# Predictions of a model fitted to DFT for real and hypothetical materials

Calculations on monoclinic C12H9ClF4Pt [#15] with ML-r2SCAN+rVV10 yield a hole DOS effective mass of 11.2 m_e.
Calculations on orthorhombic Fr3H12C12Br5 [#31] with ML-r2SCAN+rVV10 yield a hole DOS effective mass of 6.1 m_e.
Calculations on monoclinic Rb3AsS4 [#9] with ML-r2SCAN+rVV10 yield a hole DOS effective mass of 5.3 m_e.
With ML-r2SCAN+rVV10, we obtain for orthorhombic RbYHgS3 [#63] a hole DOS effective mass of 1.94 m_e.
Calculations on KNiGdWO6 [P-1] with ML-DFT (r2SCAN) yield a hole DOS effective mass of 7.6 m_e.
With ML-r2SCAN+U+rVV10, we obtain for trigonal CsKTi3Fe2Cl17 [#164] a hole DOS effective mass of 9.3 m_e.
With ML-r2SCAN+rVV10, we obtain for tetragonal Al2ZnGa2Hg5Se12 [#111] a hole DOS effective mass of 1.63 m_e.
With ML-r2SCAN+rVV10, we obtain for monoclinic C2H3KP4O4 [#14] a hole DOS effective mass of 6.2 m_e.
Calculations on monoclinic Rb2Np2O7 [#15] with ML-DFT (r2SCAN) yield a hole DOS effective mass of 26.7 m_e.
Calculations on trigonal Ga2UO6 [#162] with ML-r2SCAN+U yield a hole DOS effective mass of 4.7 m_e.
Calculations on rhombohedral LiTaN2 [#166] with ML-r2SCAN+rVV10 yield a hole DOS effective mass of 1.68 m_e.
Calculations on monoclinic O4H10BN3 [#14] with ML-r2SCAN+rVV10 yield a hole DOS effective mass of 10.7 m_e.
With ML-r2SCAN+rVV10, we obtain for trigonal RbBiSnF6 [#149] a hole DOS effective mass of 10.0 m_e.
With ML-DFT (r2SCAN), we obtain for K2WO3 [P-3] a hole DOS effective mass of 7.2 m_e.
With ML-r2SCAN+rVV10, we obtain for tetragonal Fr2AuCl7 [#139] a hole DOS effective mass of 8.1 m_e.
With ML-r2SCAN+U, we obtain for tetragonal La2Pd2O7 [#82] a hole DOS effective mass of 6.7 m_e.
With ML-r2SCAN+rVV10, we obtain for monoclinic C4H8ScF4NaO [#14] a hole DOS effective mass of 14.2 m_e.
With ML-r2SCAN+U, we obtain for Ba3Ca5Mn5Ti3O24 [P1] a hole DOS effective mass of 4.5 m_e.
Calculations on monoclinic Cs3InO3 [#12] with ML-DFT (r2SCAN) yield a hole DOS effective mass of 10.7 m_e.
Calculations on monoclinic RaLaF5 [#4] with ML-DFT (r2SCAN) yield a hole DOS effective mass of 12.1 m_e.
Calculations on cubic La2O3 [#206] with ML-DFT (r2SCAN) yield a hole DOS effective mass of 10.1 m_e.
Calculations on Zn2SnGeAs4 [I-4] with ML-HSE06 + SOC yield a hole DOS effective mass of 0.46 m_e.
With ML-r2SCAN+U, we obtain for triclinic Fr2RbV3F12 [#2] a hole DOS effective mass of 12.8 m_e.
With ML-r2SCAN+rVV10, we obtain for orthorhombic Sc3InTeP2Se9 [#59] a hole DOS effective mass of 2.71 m_e.